Estimates from a network trained on simulations for materials that may not exist (not simulated directly).

crystal & functional & remark & static dielectric constant \\
\hline
amorphous Sb44Sn29Y27 oxide & ML-DFT (r2SCAN) & a learned potential made the glass & 15.1 \\
amorphous Mg43Si13As44 & ML-DFT (r2SCAN) & a learned potential made the glass & 13.6 \\
a-Zn$_{0.49}$In$_{0.36}$W$_{0.15}$O$_{1.48}$ & ML-DFT (r2SCAN) & a learned potential made the glass & 16.1 \\
amorphous Sb54Ge6S36Se4 & ML-DFT (r2SCAN) & a learned potential made the glass & 27.6 \\
a-SiBaO$_x$N$_y$ (Si:Ba = 73:27, O:N = 32:68) & ML-DFT (r2SCAN) & a learned potential made the glass & 10.6 \\
a-CaO & ML-DFT (r2SCAN) & a learned potential made the glass & 13.6 \\
amorphous Si72Mg28 oxynitride with 43% N & ML-DFT (r2SCAN) & a learned potential made the glass & 7.8 \\
amorphous Sn61Ta35Zr4 oxide & ML-DFT (r2SCAN) & a learned potential made the glass & 16.0 \\
amorphous As59Zr24Hf9Bi8 oxide & ML-DFT (r2SCAN) & a learned potential made the glass & 12.1 \\
a-BHfO$_x$N$_y$ (B:Hf = 66:34, O:N = 36:64) & ML-DFT (r2SCAN) & a learned potential made the glass & 11.8 \\
amorphous Ta52Si48 oxynitride with 25% N & ML-DFT (r2SCAN) & a learned potential made the glass & 11.6 \\
a-SiAlBO$_x$N$_y$ (Si:Al:B = 70:15:15, O:N = 55:45) & ML-DFT (r2SCAN) & a learned potential made the glass & 6.15 \\
a-Zn$_{0.58}$W$_{0.26}$Ge$_{0.16}$O$_{1.68}$ & ML-DFT (r2SCAN) & a learned potential made the glass & 11.5 \\
amorphous La32Nb26Ti24Ge18 oxide & ML-DFT (r2SCAN) & a learned potential made the glass & 20.7 \\
a-Ge$_{0.43}$Hf$_{0.41}$Al$_{0.16}$O$_{1.92}$ & ML-DFT (r2SCAN) & a learned potential made the glass & 11.7 \\
a-Si$_{0.43}$Zr$_{0.23}$Mg$_{0.2}$Bi$_{0.14}$O$_{1.73}$ & ML-DFT (r2SCAN) & a learned potential made the glass & 11.2 \\
amorphous Ge49Si21S30 & ML-DFT (r2SCAN) & a learned potential made the glass & 15.6 \\
a-Ga$_{0.71}$Al$_{0.21}$Sn$_{0.08}$O$_{1.54}$ & ML-DFT (r2SCAN) & a learned potential made the glass & 11.0 \\
amorphous Al43Na30Mg27 oxide & ML-DFT (r2SCAN) & a learned potential made the glass & 8.0 \\
As$_{32}$La$_{48}$Ni$_{20}$ metallic glass & ML-DFT (r2SCAN) & a learned potential made the glass & 22.7 \\
a-Mg$_{0.75}$Si$_{0.25}$O$_{1.25}$ & ML-DFT (r2SCAN) & a learned potential made the glass & 8.7 \\
a-H$_{36}$Mo$_{32}$Si$_{32}$ (density 1.929 g/cm³) & ML-DFT (r2SCAN) & a learned potential made the glass & 13.5 \\
amorphous Zn43In22Ga18Si17 oxide & ML-DFT (r2SCAN) & a learned potential made the glass & 11.5 \\
a-Zn$_{0.57}$Si$_{0.31}$Sn$_{0.12}$O$_{1.43}$ & ML-DFT (r2SCAN) & a learned potential made the glass & 9.8 \\